Estimated by a model fitted to DFT

| crystal | symmetry | system | theory | result |
|---|---|---|---|---|
| sinoite (disilicon dinitride oxide) | - | pair made of an interstitial H atom and a W dopant on a Si site (H(i)–W(Si)) | surrogate HSE | binding energy (positive if they attract) (between neutral defects) 1.93 eV |
| alpha-gallium mononitride | - | pair made of a Mg dopant on a Ga site and a La dopant on a Ga site (Mg(Ga)–La(Ga)) | surrogate HSE | binding energy (positive if they attract) (La_Ga(0) + Mg_Ga(-1) → La_Ga–Mg_Ga(-1)) 0.04 eV |
| carbon | Fd-3m, #227 | pair made of a substitutional Sc dopant and a substitutional Cu dopant (Sc(C)–Cu(C)) | ML-estimated HSE | binding energy (positive if they attract) (Cu_C(0) + Sc_C(-1) → Cu_C–Sc_C(-1)) 4.39 eV |
| zinc blende gallium monoarsenide | - | pair made of a P dopant on a Ga site and a Be dopant on a Ga site (P(Ga)–Be(Ga)) | ML-predicted HSE | binding energy (positive if they attract) (Be_Ga(-1) + P_Ga(+2) → Be_Ga–P_Ga(+1)) 0.53 eV |
| cubic diindium trioxide | - | pair made of a Ni dopant on an In site and a F dopant on an O site (Ni(In)–F(O)) | surrogate HSE | binding energy (positive if they attract) (Fermi level at mid-gap) 0.74 eV |
| baddeleyite-type hafnium(IV) oxide | - | pair made of an O-on-Hf antisite defect and an Al dopant on a Hf site (O(Hf)–Al(Hf)) | ML-HSE | binding energy (positive if they attract) (Al_Hf(-1) + O_Hf(-1) → Al_Hf–O_Hf(-2)) 0.46 eV |
| beta-Si3N4 | P63/m | Fe on Si's site next to O on N's site | ML-HSE | binding energy (positive if they attract) (Fe_Si(-1) + O_N(+1) → Fe_Si–O_N(0)) 1.38 eV |
| zinc blende gallium monophosphide | F-43m, #216 | pair made of a Ga monovacancy and a Ca dopant on a Ga site (V(Ga)–Ca(Ga)) | surrogate HSE | binding energy (positive if they attract) (Fermi level at the conduction band's bottom) -0.69 eV |